Ba$_3$Ge$_4$Se$_{18}$Sn$_2$Zn$_3$ in P3 | ML-r²SCAN | electronic part of the relative permittivity at the r²SCAN level: 6.6
BaTiSi2O7 in P4bm | ML-HSE | electronic part of the relative permittivity (ε$_{el}$): 3.0
InSiSnPN6 in P21 | ML-r²SCAN | electronic part of the relative permittivity at the r²SCAN level: 5.4
In4AlSb5 in P-1 | ML-r²SCAN and r²SCAN+rVV10 | electronic part of the relative permittivity (ε$_{el}$): 14
ClSTb in Pmmn | ML-HSE | electronic part of the relative permittivity (ε$_{el}$): 4.0
LiZn2BS4 in I-42m | ML-HSE06, on the structure from r²SCAN+rVV10 | ε$_∞$ (HSE06): 5.0
ordered Ba$_{1.5}$Ca$_{0.5}$CuO$_3$ in Cm | ML-HSE | electronic part of the relative permittivity (ε$_{el}$): 4.3
Ag$_2$BaOSe$_3$Si in P1 | ML-HSE | electronic part of the relative permittivity (ε$_{el}$): 5.5
ordered Cd$_{0.5}$Mg$_{0.5}$Te in Pmn2$_1$ | ML-HSE | electronic part of the relative permittivity (ε$_{el}$): 5.9
AgSnVO5 in C2/c | ML-r²SCAN | electronic part of the relative permittivity at the r²SCAN level: 4.5
Ca$_3$La$_2$Mg$_3$Se$_{16}$Sr$_6$ in P2/m | ML-r²SCAN | electronic part of the relative permittivity at the r²SCAN level: 5.6
PtS$_2$ in P$\bar{3}$m1 | ML-r²SCAN and r²SCAN+rVV10 | electronic part of the relative permittivity (ε$_{el}$): 15
Rb4Mn2WO7 in P-1 | ML-r²SCAN | electronic part of the relative permittivity (ε$_{el}$): 3.2
CrMgN$_4$Zn$_2$ in Pmn2$_1$ | ML-r²SCAN | electronic part of the relative permittivity (ε$_{el}$): 7.5
CoI$_{12}$Y$_7$ in R$\bar{3}$ | ML-HSE | electronic part of the relative permittivity (ε$_{el}$): 6.6
ClCuO$_3$V in P$\bar{1}$ | ML-r²SCAN and HSE06 | electronic part of the relative permittivity (ε$_{el}$): 4.8
BaSe$_9$Si$_4$ in P$\bar{6}$c2 | ML-HSE | electronic part of the relative permittivity (ε$_{el}$): 5.5
Ni$_5$O$_8$V$_2$ in Immm | ML-PBEsol+U | electronic part of the relative permittivity (ε$_{el}$): 6.5
Ba$_2$MoO$_6$Sc in C2/m | ML-HSE | electronic part of the relative permittivity (ε$_{el}$): 5.0
AgMoO$_6$Te in P$\bar{3}$1c | ML-r²SCANh | electronic part of the relative permittivity (ε$_{el}$): 5.2
O$_{11}$SrV$_4$ in Cmcm | ML-r²SCAN | electronic part of the relative permittivity at the r²SCAN level: 4.2
YAsP4 in P21/m | ML-HSE | electronic part of the relative permittivity (ε$_{el}$): 11
MgCuBiPbO6 in P1 | ML-HSE | electronic part of the relative permittivity (ε$_{el}$): 5.8
La$_6$O$_6$Se$_3$Te$_2$Zn$_2$ in Imm2 | ML-r²SCAN | electronic part of the relative permittivity (ε$_{el}$): 6.2